GaAs0.875Sb0.125/Al0.25Ga0.75As0.25P0.75 on GaAs(001) | ML-HSE06 + SOC (remark: this method failed a lab check) | VBO (GaAs0.875Sb0.125 relative to Al0.25Ga0.75As0.25P0.75): 0.57 eV
In0.6875Ga0.3125P/Ge on Ge(001) | ML-HSE06 + SOC (remark: this method failed a lab check) | VBO (In0.6875Ga0.3125P relative to Ge): -0.88 eV
Al0.0625Ga0.9375As/MgS0.5Se0.5 on In0.375Ga0.625As(001) | ML-HSE06 + SOC (remark: this method failed a lab check) | VBO (Al0.0625Ga0.9375As relative to MgS0.5Se0.5): 2.13 eV
GaSb0.3125As0.6875/Ga0.25In0.75As heterojunction, strained to InP (001) | ML-HSE06 + SOC (remark: this method failed a lab check) | VBO (GaAs0.6875Sb0.3125 relative to In0.75Ga0.25As): 0.26 eV
Ga0.0625In0.9375As/AlSb0.5As0.5 heterojunction, strained to In0.0625Ga0.9375Sb (001) | ML-HSE06 + SOC (remark: this method failed a lab check) | VBO (In0.9375Ga0.0625As relative to AlAs0.5Sb0.5): 0.00 eV
InP0.25As0.75/GaSb heterojunction, strained to InP (001) | ML-HSE06 + SOC (remark: this method failed a lab check) | VBO (InAs0.75P0.25 relative to GaSb): -0.81 eV
CdS/AlAs0.3125Sb0.6875 on InP(110) | ML-HSE06 + SOC (remark: this method failed a lab check) | VBO (CdS relative to AlAs0.3125Sb0.6875): -1.77 eV
Al0.875Ga0.125Sb/AlAs0.0625Sb0.9375 on Al0.5625Ga0.4375Sb(001) | ML-HSE06 + SOC (remark: this method failed a lab check) | VBO (Al0.875Ga0.125Sb relative to AlAs0.0625Sb0.9375): 0.09 eV